Approximate values from a learned model for possibly hypothetical materials.

ML-hybrid DFT (HSE06) run on CsNbO2 [P63/mmc], (10-12) surface, from the bulk band edges finished: ionization energy = 2.44 eV
ML-r2SCAN+rVV10 run on BeCdSn2As4 [I-42m] finished: mean lattice thermal conductivity with one isotope of each element at 300 K by the Boltzmann equation in r2SCAN = 14.3 W/(m K)
ML-DFT (r2SCAN) run on Zn17Nd2 [R-3m] finished: shear modulus = 63 GPa
ML-r2SCAN+D3 run on amorphous Ga29Si9Se47Te15 (remark: a learned potential made the glass) finished: formation energy = -0.44 eV/atom